Rough figures, taken from calculations and perturbed at random

We ran approximate HSE06 on Na on Zn's site next to Si on Zn's site in wurtzite ZnO (remark: a level of Na_Zn may be missing) and found that its binding energy in the neutral charge state is 3.53 eV.